Formula	Symmetry	Case	Theory	Remark	Result
CaZnHgCl6	P21/c	-	ML-r2SCAN+rVV10	-	electron band mass 0.67 m_e
orthorhombic CaNdRh₂	Pmma	-	ML-r²SCAN	-	plasma energy 3.46 eV
β-Ga₁.₅Al₀.₅O₃/β-In₀.₅Al₁.₅O₃ grown on β-Al₀.₇₅In₀.₅Ga₀.₇₅O₃(2̄01)	-	-	an ML model of a dielectric-dependent hybrid + spin-orbit coupling	this method failed a lab check	hole barrier from β-Al₀.₅Ga₁.₅O₃ into β-Al₁.₅In₀.₅O₃ 0.18 eV
monoclinic C₂₀H₁₀Cl₂N₂	C2/c	-	ML-r2SCAN+rVV10	-	effective mass of holes 4.4 m_e
monoclinic K₃Te₄U	P2/c	U-on-K antisite (U_K)	ML-r2SCAN with HSE06 band edges	further charges may be stable	(0/-) level relative to the valence band maximum 1.41 eV
orthorhombic Au₃Hg₂Ni	Immm	-	ML-HSE	-	predicted electronic band gap 0.00 eV
bilayer Ta2AsTe2	-	-	ML-r2SCAN+rVV10	this method failed a lab check	work of separation 0.380 J m-2
a-Si₀.₄₂La₀.₄₁Y₀.₀₉Sr₀.₀₈O₁.₆₇	-	-	ML-HSE	a learned potential made the glass	predicted gap with tail states 5.58 eV
orthorhombic F₄MgNa₂	Pbam	-	ML-HSE	-	heat of formation -3.21 eV/atom
a-In₀.₃₉Zn₀.₃₉Zr₀.₂₂O₁.₄₂	-	-	ML-r2SCAN+rVV10	a learned potential made the glass	volumetric mass density 6.09 g/cm3
monoclinic Au₁₂Cu₈Zr₅	C2/m	-	ML-r²SCAN	-	electron-phonon resistivity at 300 K 41.9 μΩ cm
trigonal GeInN₃Zn	P3m1	-	ML-HSE06 with spin-orbit coupling	-	predicted electronic band gap 0.86 eV
K3BAs2	C2/c	interstitial H	ML-HSE	further charges may be stable	(0/-) level relative to the valence band maximum 1.03 eV
orthorhombic CoLu₆Ru₉Si₂	Pmmm	-	ML-r²SCAN	-	heat of formation -0.54 eV/atom
a-Ge₀.₁₉Sb₀.₀₇S₀.₇₄	-	-	ML-r2SCAN+D3	a learned potential made the glass	predicted gap without tail states 2.25 eV
a-Al₀.₆₅Mg₀.₃₅O₁.₃₃	-	-	ML-r2SCAN+rVV10	a learned potential made the glass	modulus of elasticity 139 GPa